Estimates for ideal, clean interfaces

formula & functional & remark & work of separation [J/m²] \\
\hline
cubic TaC (100)/cubic LiZn (111) interface & estimated r2SCAN+rVV10 & - & 1.48 \\
cubic NbIr$_{3}$ (110)/trigonal Pr$_{2}$O$_{2}$Se (0001) interface & estimated r2SCAN+rVV10 & this method failed a lab check: work of separation & 1.99 \\
cubic LiTl (100)/hexagonal MoP (10$\bar{1}$1) interface & estimated r2SCAN+rVV10 & - & 2.03 \\
orthorhombic InS (010)/cubic InSb (110) interface & estimated r2SCAN+rVV10 & - & 0.63 \\
P42/mnm RuO2(100) on R-3m NaInS2(10-14) & estimated r2SCAN+rVV10 & this method failed a lab check: work of separation & 0.48 \\
hexagonal SrPd$_{5}$ (0001)/hexagonal NbN (10$\bar{1}$0) interface & estimated r2SCAN+rVV10 & - & 2.33 \\
P4/mmm TaRu(110) on I-4 ZnGa2Se4(100) & estimated r2SCAN+rVV10 & this method failed a lab check: work of separation & 1.99 \\
Fd-3m MgCu2(100) on Pca21 ZrO2(100) & estimated r2SCAN+rVV10 & this method failed a lab check: work of separation & 1.52 \\
hexagonal ThIr$_{5}$ (11$\bar{2}$1)/cubic FeCo (110) interface & estimated r2SCAN+rVV10 & - & 4.24 \\
cubic CoGa (111)/cubic ZrW$_{2}$ (111) interface & estimated r2SCAN+rVV10 & - & 5.24 \\
Pm-3m Pd3Sn(100) on Cmc21 SrBi2Ta2O9(100) & estimated r2SCAN+rVV10 & this method failed a lab check: work of separation & 1.31 \\
cubic NdZn (111)/cubic NiSi$_{2}$ (111) interface & estimated r2SCAN+rVV10 & - & 2.65 \\
Cd(0001) on W-ended WC(0001) (tungsten carbide structure) & estimated r2SCAN+rVV10 & this method has passed no lab check, and failed one on pairs that react & 2.4 \\
tetragonal Pb$_{2}$ZrTiO$_{6}$ (110) [perovskite (100)]/rhombohedral CuInO$_{2}$ (01$\bar{1}$2) interface & estimated r2SCAN+rVV10 & - & 1.11 \\
tetragonal WB (001)/tetragonal Ba$_{4}$As$_{2}$O (001) interface & estimated r2SCAN+rVV10 & this method failed a lab check: work of separation & 0.96 \\
orthorhombic RuSb$_{2}$ (010)/hexagonal BN (0001) interface & estimated r2SCAN+rVV10 & - & 0.36 \\
trigonal Ta$_{2}$N (10$\bar{1}$0)/cubic Mo$_{3}$Si (110) interface & estimated r2SCAN+rVV10 & - & 5.09 \\
hexagonal Ti$_{2}$InN (10$\bar{1}$0)/hexagonal Mo$_{2}$GaC (10$\bar{1}$2) interface & estimated r2SCAN+rVV10 & - & 3.3 \\
orthorhombic CrB (111)/cubic CoAl (110) interface & estimated r2SCAN+rVV10 & - & 4 \\
cubic LiGa (111)/cubic YPt$_{3}$ (111) interface & estimated r2SCAN+rVV10 & - & 2.05 \\
Cmcm TiSi2(010) on P-3m1 Sc2C(01-11) & estimated r2SCAN+rVV10 & - & 2.66 \\
Fm-3m Al(110) on P4/mbm Hf3Si2(100) & estimated r2SCAN+rVV10 & - & 3.27 \\
I4/mcm Co2B(101) on Pm-3m ScPd3(100) & estimated r2SCAN+rVV10 & - & 3.94 \\
hexagonal TiB$_{2}$ (0001)/tetragonal NbAs (001) interface & estimated r2SCAN+rVV10 & - & 5.1 \\